Calculated results with some random noise added

approximate DFT-HSE06 predicts that niobium incorporated on the hafnium sublattice neighboring an oxygen interstitial (Nb_Hf–Oᵢ) in monoclinic hafnia (space group P2₁/c, monoclinic) (remark: Nb_Hf–O_i(+1) is lower with its parts further apart) has a transition level above valence band (+2/+1) of 0.99 eV.